Estimates, from a fitted model

# ML-estimated band gap [electron volts]; ML-estimated hardness [gigapascals]
FeTe0.84S0.16: 0.51 1.9
Na3O4Ta: 4.69 3.5
RbBaTeO3F: 4.18 2.3
Se0.7S0.3: 2.08 0.52
R-3m CeNF: 2.23 7.8
As2MoCd3O10: 3.42 3.7
Rb4Ge(AsSe3)4: 1.62 0.8
GeCo0.51Cu0.49O3: 3.05 6.9